Surrogate-model predictions

When Hf$_{3}$Si$_{2}$ (100)/δ-NbN (100) is calculated with surrogate r²SCAN+rVV10, the work of interfacial separation is 2.92 J/m^2.